Task: estimate the ML-r²SCAN result for tetragonal SnAg2In6 in #123.
Answer: spectral reflectance R(λ) at 633 nm 85.7 %

Task: estimate the ML-r²SCAN result for MgSb2SnIn in P4/nmm.
Answer: spectral reflectance R(λ) at 633 nm 63.2 %

Q: What does ML-r²SCAN give for hexagonal ErPdK in #189?
A: The spectral reflectance R(λ) at 633 nm is 54.8 %.

Q: What does ML-r²SCAN give for rhombohedral La2Zn12Mg5 in #166?
A: The spectral reflectance R(λ) at 633 nm is 69.4 %.